Surrogate-model predictions

Calculations on hexagonal Re(0001)/orthorhombic SrSi6N8(010) with ML-estimated r²SCAN+rVV10 (remark: this method failed a lab check: work of separation) yield a work of interfacial separation of 2.89 J/m^2.
Calculations on cubic Cs(110)/cubic YAg(111) with ML-estimated r²SCAN+rVV10 yield a work of interfacial separation of 0.76 J/m^2.
Calculations on tetragonal CuAu(110)/tetragonal Ti5Si4(001) with ML-estimated r²SCAN+rVV10 yield a work of interfacial separation of 3.24 J/m^2.
Calculations on Fd-3m YRh2(110) on Fm-3m Cs2SnCl6(110) with ML-estimated r²SCAN+rVV10 (remark: this method failed a lab check: work of separation) yield a work of interfacial separation of 1.52 J/m^2.